SB2C8 (space group Cc) was studied in ML-HSE06, where its estimated band gap equals 0.8 eV.